1L-MoSe2/ZrSiTe by ML-r2SCAN+rVV10 with HSE06 band edges (remark: this method failed a lab check) -> Schottky barrier Φn 1.2 eV
CaAl9SnO15(BO3) [P6_3/m, #176] by ML-r²SCAN -> mean κ_lat at 300 K with no phonon–isotope scattering (r2SCAN phonon BTE) 6 W m-1 K-1
a-SiO2–Ga2O3 (97.4 mol% SiO2, 2.6 mol% Ga2O3) by ML-r2SCAN+rVV10 (remark: a learned potential made the glass) -> formation energy relative to the pure elements -2.9 eV per atom
Mg6CoO8 [Fm-3m], at 300 K by ML-r2SCAN+U -> isotope-pure lattice thermal conductivity (LTC) 20 W m-1 K-1
CoSnSb [Pmn2_1, #31] by ML-r²SCAN -> electron-phonon resistivity at 300 K 27 uOhm cm
Y2Sc3FeTe3O6 [R-3, #148] by ML-HSE06 -> predicted energy band gap 0.7 eV
ordered Cu3Ta0.5Nb0.5Se4 [F-43m, #216], (100) slab by ML-r²SCAN -> IP 4.7 eV
Ca3Ga2Ge4O14 [C2/c, #15] by ML-r²SCAN -> formation energy from the elements -2.3 eV per atom
ScTaO4 (110)/AlSb (110) heterointerface by ML-r2SCAN+rVV10 with HSE06 band edges -> Ev(ScTaO4) - Ev(AlSb) -4.2 eV
Fe4Al4Ge [P4/m], (110) surface by ML-r²SCAN -> work function φ 4.3 eV
amorphous SiO2/HfO2 gate stack with 75% Nb–25% Ti oxide dipole layer by ML-r²SCAN (remark: a learned potential made the glass; this method failed a lab check; the HfO2 is largely crystalline) -> gate threshold voltage shift -0.20 V
ordered ZnBe4Te3.5S1.5 [P2, #3] by ML-r2SCAN+rVV10, without spin-orbit coupling, over all directions -> electron effective mass m* 0.4 m0
V3Pt/CdZnTe2 (001) interface by ML-r²SCAN -> interfacial energy 1.3 J m⁻²
SrCeN2 [R-3m, #166] by ML-r²SCAN -> electron effective mass m* 8 m0
Br2B12H12 [Fm-3, #202] by ML-r²SCAN -> static k value 4.1
FeP2 [Pnnm, #58] by ML-r²SCAN -> electron effective mass m* 1.2 m0
RuPdGa2 [P4/mmm] by ML-r²SCAN -> predicted energy band gap 0.0 eV
Nb2Fe3Co6SiGe2 [P4_2/m, #84], (101) slab by ML-r²SCAN -> work function φ 4.3 eV
ZrTaIr2GeSb [P-4m2] by ML-r²SCAN -> B0 185 GPa
In4SiS4 [Pa-3, #205] by ML-r²SCAN -> direction-averaged coefficient of linear thermal expansion (CLTE) at 300 K 7 ppm/°C
Ti4Mn2V3O16 [R3, #146] by ML-r2SCAN+U -> B0 187 GPa
Hf [P6_3/mmc, #194], Si in dilute solid solution by ML-r²SCAN -> heat of solution with respect to the pure elemental solute -0.6 eV
a-Ge17Si40As14Se29 (at.%) by ML-r²SCAN (remark: a learned potential made the glass) -> total dielectric constant (electronic + ionic) 13
amorphous SiO2/HfO2 gate stack with 50% Mo–50% U oxide dipole layer by ML-r²SCAN (remark: a learned potential made the glass; this method failed a lab check; the HfO2 is largely crystalline) -> gate threshold voltage shift -0.25 V
K4PtSn5Ge4 [P-1, #2], (001) slab by ML-r2SCAN+rVV10 -> γ_surf 0.4 J m⁻²
Tl2PbZnBr6 [I-4, #82] by ML-r2SCAN+rVV10 (remark: without LO-TO splitting) -> highest phonon wavenumber at q = 0 (without LO–TO splitting) 206 cm^-1
Pt3Zr on amorphous ZrO2 by ML-r²SCAN (remark: a learned potential made the glass; this method failed a lab check) -> effective work function 4.6 eV
WCl2 [Cmce, #64] by ML-r²SCAN -> predicted energy band gap 3.4 eV
ordered Ga0.5Al0.5F3 [R-3, #148] by ML-r²SCAN -> electron effective mass m* 0.6 m0
1L-MoTe2/ZrN (100) by ML-r2SCAN+rVV10 -> ideal work of separation (unrelaxed) 1.2 J m⁻²
a-ZnO–Al2O3–SnO2 (63.9 mol% ZnO, 18.3 mol% Al2O3, 17.8 mol% SnO2) by ML-r2SCAN+rVV10 (remark: a learned potential made the glass) -> formation energy relative to the pure elements -2.1 eV per atom
Ba7RaCr4Cu4O24 [P-42_1c, #114] by ML-r2SCAN+U -> shear modulus μ 37 GPa